ML-r²SCAN predicts that calcium magnesium oxide (Ca3MgO4) [R-3c] has a κ_L (avg., isotopically pure, 300 K, r2SCAN-BTE) of 7.4 W/(m K).
ML-r²SCAN+rVV10 predicts that SiSbS3 [P-31m] has a κ_L (avg., isotopically pure, 300 K, r2SCAN-BTE) of 2.33 W/(m K).
ML-r²SCAN+U gives Na3FeCoPdRu2O9 [Cmmm] (at a temperature of 300 K) a phonon thermal conductivity of the isotopically pure crystal of 8.4 W/(m K).
ML-r²SCAN predicts that CaCd8Hg3Se11S [P-1] (at a temperature of 300 K) has a phonon thermal conductivity of the isotopically pure crystal of 0.67 W/(m K).
ML-r²SCAN predicts that magnesium hafnium sulfide (Mg6HfS8) [Fm-3m] (at a temperature of 300 K) has a phonon thermal conductivity of the isotopically pure crystal of 3.6 W/(m K).
ML-r²SCAN predicts that MgGa2Se2O2 [C2] (at 300 K) has a phonon thermal conductivity of the isotopically pure crystal of 10.3 W/(m K).
ML-r²SCAN predicts that barium aluminum oxide (BaAl2O4) [P63] has a κ_L (avg., isotopically pure, 300 K, r2SCAN-BTE) of 1.41 W/(m K).
ML-r²SCAN gives LaZnPO [P4/nmm] a κ_L (avg., isotopically pure, 300 K, r2SCAN-BTE) of 8.3 W/(m K).